ML estimates for real and hypothetical materials

Calculations on an aluminum substitutional on silicon in TiSi2O6 in #53 with ML-DD-RSH-CAM (remark: further charges may be stable) yield an E(1−/0) - E_VBM of 3.0 eV.
With ML-r2SCAN+U, we obtain for Co3Mn4O14 in #136 an E_form of -1.4 eV per atom.
With ML-hybrid DFT (HSE06), we obtain for a chlorine substitutional on oxygen in ScSb15O24 in #6 (remark: further charges may be stable) an E(1−/0) - E_VBM of 2.7 eV.
With ML-HSE06 + spin-orbit coupling, we obtain for Si0.375Ge0.625/In0.75Ga0.25P on GaAs(110) (remark: this method failed a lab check) a valence band offset of Si0.375Ge0.625 with respect to In0.75Ga0.25P of 0.6 eV.
Calculations on NaSrP in #194 with ML-DFT (r2SCAN) yield an E_form of -0.9 eV per atom.
With ML-DFT (r2SCAN), we obtain for Sr7LaV4O16 in #99 a modulus of rigidity of 81 GPa.
Calculations on Fe4TlSb12 in Im-3 with ML-DFT (r2SCAN) yield an E_form of 0.1 eV per atom.
Calculations on PtCoO2 in contact with Si(100) with ML-DFT (r2SCAN) yield an interfacial energy of -4.8 J/m^2.
With ML-DFT (r2SCAN), we obtain for V4B in #47 an E_form of -0.3 eV per atom.
With ML-DFT (r2SCAN), we obtain for the neutral beryllium vacancy in Y2ZrBeB5 in #187 (Be-rich regime) a ΔEf of 1.8 eV.
Calculations on Li3Mn4CuP4 in #111 (for T = 300 K) with ML-DFT (r2SCAN) yield a lattice thermal conductivity without isotope scattering of 6 W m-1 K-1.
With ML-r2SCAN+rVV10, we obtain for Hf(0001) on NbSi2(0001) (C40 structure) (remark: this method failed a lab check) a work of separation of 4.5 J/m^2.
Calculations on amorphous Al2O3 covered by Ag3Zr with ML-DFT (r2SCAN) (remark: a learned potential made the glass) yield a work of separation W_sep without relaxation of 0.9 J/m^2.
Calculations on Ni(111)/paratellurite-structured TeO2(101) with ML-r2SCAN+rVV10 (remark: this method failed a lab check) yield a work of separation of 1.2 J/m^2.
With an ML model of the study of a defect (r2SCAN+rVV10, against HSE06's band edges), we obtain for a gallium substitutional on phosphorus in NaAg2P3S9 in #12 (remark: further charges may be stable) a defect formation energy for a midgap Fermi level, minimized over the allowed atomic chemical potentials of 0.9 eV.
Calculations on glassy 28.3Sc2O3-52.6SiO2-15.8MgO-3.3Ta2O5 (mol%) with ML-DFT (r2SCAN) (remark: a learned potential made the glass) yield a predicted E_gap (incl. tail states) of 4.2 eV.
With ML-hybrid DFT (HSE06), we obtain for InBr2 in P-1 a predicted bandgap energy of 2.9 eV.
Calculations on KZnP in P63/mmc (temperature: 300) with ML-r2SCAN+rVV10 yield an isotropic average of the lattice thermal conductivity tensor at 300 K without isotopic disorder (phonon Boltzmann equation, r2SCAN meta-GGA) of 7 W m-1 K-1.
Calculations on MoSe2(0001)/LaF3(010) [Pnma] with ML-r2SCAN+rVV10 with HSE06 band edges yield a valence band offset of MoSe2 with respect to LaF3 of 4.8 eV.
Calculations on the monolayer GaS/VSe2 interface with ML-r2SCAN+rVV10 with HSE06 band edges (remark: this method failed a lab check) yield a ΦBn of 1.6 eV.
With ML-DD-RSH-CAM, we obtain for a lithium substitutional on strontium in Sr2In2O5 in #46 (remark: further charges may be stable) an E(1−/0) - E_VBM of 1.1 eV.
Calculations on EuFeF4 in #36 with ML-r2SCAN+U (remark: without LO-TO splitting) yield a highest phonon wavenumber at q = 0 (without LO–TO splitting) of 479 cm-1.
Calculations on the (0001) surface of Y6UO12 in R-3 with ML-DFT (r2SCAN) yield a VBM depth below vacuum of 6.1 eV.
Calculations on the AlxGa1−xAs (x = 0.0625)/Ge heterojunction grown on In0.625Ga0.375P(110) with ML-HSE06 + spin-orbit coupling (remark: this method failed a lab check) yield a conduction band offset of Ge with respect to Al0.0625Ga0.9375As of -0.1 eV.